Surrogate-model predictions

Formula; Method; Remark; Work of separation [J/m²]
Tm(0001) covered by Ir(111); ML-r2SCAN+rVV10; -; 5.15
Fe3C(010) covered by Na(110); ML-r2SCAN+rVV10; -; 1.3
ScS(100) covered by TiAlN2(001) [rock salt (100)]; ML-r2SCAN+rVV10; -; 1
SrSe(100) covered by PdSb2(110); ML-r2SCAN+rVV10; this method failed a lab check: work of separation; 0.62
Pt(001) on LiAlO2(100) (γ-LiAlO2 structure); ML-r2SCAN+rVV10; this method failed a lab check: a work of adhesion's change between two substrates; 0.69
Ba2OTe(001) covered by PdGa(110); ML-r2SCAN+rVV10; this method failed a lab check: work of separation; 0.82
Fm-3m Ir2P(110) on Fm-3m Mg2Sn(110); ML-r2SCAN+rVV10; this method failed a lab check: work of separation; 2.55
Ca2PI(10-14) covered by CsCl(110); ML-r2SCAN+rVV10; -; 0.43
LiO(10-12) covered by CuCl(110); ML-r2SCAN+rVV10; -; 0.39
Cr2AlC(0001) covered by Nb3Al2C(100); ML-r2SCAN+rVV10; -; 4.44
P63/mmc AgAlO2(10-10) on P-4m2 AlInP2(100) [zincblende (110)]; ML-r2SCAN+rVV10; -; 1.06
ThNi2(0001) covered by V3Sb(111); ML-r2SCAN+rVV10; -; 4.87
RbLuS2(0001) covered by Rb2SnCl6(111); ML-r2SCAN+rVV10; -; 0.23
Al(001) on an ilmenite-type MgTiO3(10−14) substrate; ML-r2SCAN+rVV10; this method failed a lab check: a work of adhesion's change between two substrates; 1
TiSi(001) covered by Ta2C(0001); ML-r2SCAN+rVV10; -; 4.03
MoSi2(101) covered by W2B(211); ML-r2SCAN+rVV10; -; 4.48